Estimated by a model fitted to DFT

With ML-estimated HSE, we obtain for B on Zr's site next to P on Zr's site in monoclinic ZrO2 (P21/c) (remark: shallow levels aren't counted) a transition level above valence band (0/-2) of 4.23 eV.
With estimated HSE, we obtain for the F_Se-C_i associate in ZnSe (zinc selenide) a binding energy (positive if they attract) (F_Se(+1) + C_i(+2) → F_Se–C_i(+3)) of 0.09 eV.
With surrogate HSE, we obtain for the Al_Si-N_Ge associate in zinc blende Si0.5Ge0.5 (atomically ordered alloy) (remark: shallow levels aren't counted) a transition level above valence band (0/-1) of 0.78 eV.
Calculations on the F_C-Ge_C associate in 4H-silicon carbide with ML-predicted HSE (remark: shallow levels aren't counted) yield a transition level above valence band (+1/0) of 2.77 eV.
With ML-predicted HSE, we obtain for the Sc_Y-Se_O associate in cubic yttrium oxide a binding energy (positive if they attract) (Sc_Y(+1) + Se_O(+3) → Sc_Y–Se_O(+4)) of 0.9 eV.
With surrogate HSE, we obtain for I interstitial migration in GaP (gallium phosphide) (singly positive) a migration barrier of 1.28 eV.
With estimated r²SCAN, we obtain for N-vacancy-assisted migration of N-site P in AlN (aluminum nitride) (triply positive) a migration barrier of 3.12 eV.
Calculations on Sc on Be's site next to Sc on Be's site in wurtzite BeO (P63mc) with ML-estimated HSE yield a binding energy (positive if they attract) (Sc_Be(-1) + Sc_Be(-1) → Sc_Be–Sc_Be(-2)) of 1.41 eV.
With ML-predicted HSE, we obtain for Bi on C's site next to interstitial Cu in C (Fd-3m) (remark: shallow levels aren't counted) a transition level above valence band (-1/-2) of 5.29 eV.
With ML-HSE, we obtain for P on Al's site next to interstitial Cu in θ-Al2O3 (C2/m) a binding energy (positive if they attract) (P_Al(-2) + Cu_i(-1) → P_Al–Cu_i(-3)) of 1.64 eV.
Calculations on Pd on Ge's site next to interstitial Li in diamond-cubic Ge (Fd-3m) with ML-estimated HSE yield a binding energy (positive if they attract) (Pd_Ge(0) + Li_i(+1) → Pd_Ge–Li_i(+1)) of 0.28 eV.
With ML-estimated HSE, we obtain for Fe interstitial migration in tetragonal TiO2 (titanium dioxide) (P42/mnm, tetragonal) (rutile, doubly positive) a migration barrier of 1.31 eV.
Calculations on the Ag_Si-Hf_Si associate in beta-silicon nitride with surrogate HSE (remark: shallow levels aren't counted) yield a transition level below conduction band (+1/0) of 5.65 eV.
Calculations on In interstitial migration in hexagonal WSe2 (tungsten diselenide) (P63/mmc, hexagonal) (bulk 2H, singly positive) with ML-estimated r²SCAN yield a migration barrier of 1.53 eV.
Calculations on Fe on Hf's site next to Si on Hf's site in monoclinic HfO2 (P21/c) with ML-predicted HSE (remark: shallow levels aren't counted) yield a transition level above valence band (+2/+1) of 0.43 eV.
Calculations on F on O's site next to O on N's site in Si2N2O (Cmc21) with surrogate HSE (remark: shallow levels aren't counted) yield a transition level above valence band (+2/0) of 2.69 eV.
Calculations on Sr on Si's site next to interstitial Cu in α-quartz SiO2 (P3221) with surrogate HSE yield a binding energy (positive if they attract) (Sr_Si(0) + Cu_i(+1) → Sr_Si–Cu_i(+1)) of 2.77 eV.
With ML-estimated r²SCAN, we obtain for Zn-vacancy-assisted migration of Zn-site As in ZnTe (zinc telluride) (singly negative) a migration barrier of 1.75 eV.
Calculations on Co interstitial migration in tetragonal SnO2 (tin dioxide) (P42/mnm, tetragonal) (rutile, singly positive) with surrogate HSE yield a migration barrier of 0.44 eV.
Calculations on the Co_i-H_i associate in MgO (magnesium oxide) with ML-HSE yield a binding energy (positive if they attract) (between neutral defects) of 2.43 eV.
Calculations on Ba on Mo's site next to P on S's site in 2H-MoS2 (P63/mmc) with ML-estimated HSE yield a binding energy (positive if they attract) (between neutral defects) of 1.15 eV.
With ML-HSE, we obtain for the Be_Ce-Na_Ce associate in ceria (CeO2) (Fm-3m, cubic) a binding energy (positive if they attract) (Be_Ce(-2) + Na_Ce(-3) → Be_Ce–Na_Ce(-5)) of -0.28 eV.
With estimated HSE, we obtain for S migration by the interstitial mechanism in Sc2O3 (Ia-3) (bixbyite, charge -2) a migration barrier of 1.83 eV.
With ML-estimated HSE, we obtain for the W_Zr-Cr_i associate in monoclinic ordered Hf0.5Zr0.5O2 (Pc, monoclinic) (atomically ordered alloy) (remark: shallow levels aren't counted) a transition level above valence band (+5/+4) of 1.64 eV.
Calculations on Br interstitial migration in trigonal La2O3 (lanthanum oxide) (P-3m1, trigonal) (hexagonal, singly positive) with surrogate r²SCAN yield a migration barrier of 1.12 eV.
Calculations on the Si_B-Sr_B associate in h-boron nitride (P63/mmc, hexagonal) with ML-estimated HSE (remark: shallow levels aren't counted) yield a transition level above valence band (+2/+1) of 0.62 eV.
Calculations on the Mg_In-Co_i associate in InP (indium phosphide) with surrogate HSE (remark: shallow levels aren't counted) yield a transition level above valence band (+1/0) of 0.62 eV.
Calculations on B on Ge's site next to Cl on O's site in alpha-quartz GeO2 (P3121) with estimated HSE yield a binding energy (positive if they attract) (B_Ge(0) + Cl_O(+1) → B_Ge–Cl_O(+1)) of 1.06 eV.
With ML-predicted HSE, we obtain for the C_O-Sr_Ga associate in beta-gallium oxide (remark: shallow levels aren't counted) a transition level below conduction band (+1/0) of 1.24 eV.
With ML-r²SCAN, we obtain for Si-vacancy-assisted migration of Si-site F in cubic NiSi2 (nickel disilicide) (Fm-3m, cubic) (fluorite-type) a migration barrier of 1.58 eV.
With surrogate HSE, we obtain for the Y_Al-Mn_i associate in rhombohedral lanthanum aluminate (remark: shallow levels aren't counted) a transition level below conduction band (+1/0) of 1.71 eV.
With ML-HSE, we obtain for the Sb_Hf-Se_O associate in tetragonal HfSiO4 (hafnium silicate) (I41/amd, tetragonal) (remark: shallow levels aren't counted) a transition level below conduction band (+3/+2) of 6.34 eV.